Machine-learned estimates follow: all values approximate what the named method would give, and none is a calculation or measurement. Some random noise has been added.

For a single Ag interstitial at an interface site in the La/Si(110) stack (remark: an idealized interface), estimated DFT-r2SCAN gives the segregation energy (minimum dopant energy over interface sites minus its energy within the semiconductor) as -1.7 eV.
Method: estimated DFT-HSE06; property: Eb for neutral defects (isolated defects minus complex); structure: platinum in an interstitial position neighboring a substitutional zirconium impurity in diamond-cubic germanium (Fd-3m); value: 2.56 eV.
With exchange and correlation described by estimated DFT-HSE06, the E_bind (neutral defects, energy cost of separating the pair) for the Hf–Au complex (Hf_i–Au_Ga) in CuAu-I ordered In0.5Ga0.5As (ordered alloy) is about 1.96 eV.
For the Na_i defect at the interface of Ca on Si(110) (remark: an idealized interface), the estimated DFT-r2SCAN segregation energy (final minus initial energy as the dopant leaves the semiconductor interior for the best interface site) is -1.4 eV.
The interface segregation energy (lowest-energy interface site minus semiconductor bulk site) that estimated DFT-r2SCAN assigns to Mg on the Ge sublattice in the interfacial region of Zr$_2$Si/Ge(001) (remark: an idealized interface) is -1.78 eV.
When a complex of an adsorbed Nb atom and one Bi atom in place of a host S atom at nearest-neighbour separation in MoS$_2$ monolayer (remark: all defects neutral) is treated with estimated DFT-HSE06, the binding energy is 0.60 eV.
Within the estimated DFT-r2SCAN approximation, the interfacial dopant segregation energy for a single F interstitial at the interface of GdSi on SiGe(110) (remark: an idealized interface) takes the value about -3.7 eV.
We consider elemental silicon-I containing one Na atom in an interstitial position attached to the vacancy-centred Sb3V cluster (remark: all defects neutral), for which the estimated DFT-HSE06 incremental interstitial binding energy is 1.7 eV.
The estimated DFT-r2SCAN energy of segregation (dopant at the optimal interface site minus dopant in the semiconductor) for the S-on-Si substitution in the interfacial region of Zr$_5$Ge$_3$/Si(111) (remark: an idealized interface) is -2.2 eV.
Our estimated DFT-r2SCAN estimate of the minimum segregation energy (interface minus semiconductor interior, at the most favourable site) for the Cu_i defect located at the SiGe(110)/Ir$_2$Si boundary (remark: an idealized interface) is about -1.6 eV.
Result for the S-on-Si substitution at the junction of Hf$_5$Ge$_3$ and SiGe(110) (remark: an idealized interface), estimated DFT-r2SCAN level, segregation energy (negative when the best interface site is more stable than a site inside the semiconductor): -3.9 eV.
